Machine-learning estimates, not calculations

{"compound": "Ce(001) on V2C(111) (ζ-Fe2N structure)", "method": "estimated r²SCAN+rVV10", "remark": "this method has passed no lab check, and failed one on pairs that react", "ideal work of separation (W_sep) [J m⁻²]": 3.2}
{"compound": "tetragonal MoO₂ (101)/rhombohedral Al₆Ge₅ (101̄1)", "method": "estimated r²SCAN+rVV10", "remark": "this method failed a lab check: work of separation", "separation work [J m⁻²]": 2.12}
{"compound": "tetragonal Zr₃Te (100)/orthorhombic AlInN₂ (100) [wurtzite (11-20)]", "method": "estimated r²SCAN+rVV10", "remark": "this method failed a lab check: work of separation", "separation work [J m⁻²]": 3.17}
{"compound": "rock-salt MgO (100)/rhombohedral TlBiS₂ (0001)", "method": "estimated r²SCAN+rVV10", "separation work [J m⁻²]": 0.22}